At the ML-r2SCAN level, In₁₂Mg₃Sb [P4/mmm, No. 123] shows a minimum unscreened plasma frequency of 6.2 eV.

At the ML-r2SCAN level, Br3Sr2Pt2 [C2/m] shows a minimum unscreened plasma frequency of 0.0 eV.

At the ML-r2SCAN level, AlScSr [Cmcm, No. 63] shows a minimum unscreened plasma frequency of 1.2 eV.

According to ML-r2SCAN, Ni₃FeIr₂ [P6₃/mmc, No. 194] has a minimum unscreened plasma frequency of 3.0 eV.

According to ML-r2SCAN, Ni₈Cu₉Zn₄Mg₃ [P4/mmm, No. 123] has a minimum unscreened plasma frequency of 4.5 eV.

According to ML-r2SCAN, Al₄InCo [C2/m, No. 12] has a minimum unscreened plasma frequency of 3.1 eV.

At the ML-r2SCAN level, RuCr₂O [R3m, No. 160] shows a minimum unscreened plasma frequency of 1.5 eV.

According to ML-r2SCAN, SnAg₃Ba₂ [Fmmm, No. 69] has a minimum unscreened plasma frequency of 1.5 eV.

According to ML-r2SCAN, Mn₃SrSi₂ [P6/mmm, No. 191] has a minimum unscreened plasma frequency of 2.4 eV.

At the ML-r2SCAN level, Nd₂ScCu₄Si₅Pd₂ [I4/mmm, No. 139] shows a minimum unscreened plasma frequency of 3.7 eV.

At the ML-r2SCAN level, Al₂ZnMgZr₄ [R3̄m, No. 166] shows a minimum unscreened plasma frequency of 2.3 eV.

According to ML-r2SCAN, MnCu2Sn2HgTe5 [R-3m] has a minimum unscreened plasma frequency of 1.8 eV.

According to ML-r2SCAN, CaMgPtGa [C2/m] has a minimum unscreened plasma frequency of 2.9 eV.

At the ML-r2SCAN+rVV10 level, Cs₆I₅ [C2/m, No. 12] shows a minimum unscreened plasma frequency of 0.4 eV.

At the ML-r2SCAN level, CuSc₂ [I4/mmm, No. 139] shows a minimum unscreened plasma frequency of 2.8 eV.

At the ML-r2SCAN level, Sn₂RuCoLa₆ [I4/mmm, No. 139] shows a minimum unscreened plasma frequency of 2.9 eV.